Estimated by a model fitted to DFT

When Ru(10$\bar{1}$1) covered by SrRuO$_3$(010) is calculated with ML-estimated r2SCAN+rVV10, the work of interfacial separation is 3.38 J/m^2. When Au(111)/Nb$_2$C(01$\bar{1}$1) is calculated with ML-estimated r2SCAN+rVV10 (remark: this method has passed no lab check, and failed one on pairs that react), the work of separation (WoS) is 3 J/m^2. When ZrS$_3$(001) covered by PdTe(0001) is calculated with ML-estimated r2SCAN+rVV10 (remark: this method failed a lab check: work of separation), the work of interfacial separation is 0.63 J/m^2. We ran ML-estimated r2SCAN+rVV10 on P6/mmm VB2(10-12) on Immm Li2PdO2(011) (remark: this method failed a lab check: work of separation) and found that its work of interfacial separation is 2.07 J/m^2. We ran ML-estimated r2SCAN+rVV10 on Fd-3m YNi2(110) on Pnma P2O5(100) (remark: this method failed a lab check: work of separation) and found that its work of interfacial separation is 2.54 J/m^2. We ran ML-estimated r2SCAN+rVV10 on Ag(100) covered by TaB$_2$(10$\bar{1}$2) and found that its work of interfacial separation is 2.5 J/m^2. We ran ML-estimated r2SCAN+rVV10 on P63/mmc Ti3Al(10-10) on I41md TaAs(001) and found that its work of interfacial separation is 4.61 J/m^2. We ran ML-estimated r2SCAN+rVV10 on Mo$_3$Ga(110) covered by Mo$_5$Si$_3$(110) and found that its work of interfacial separation is 5.24 J/m^2.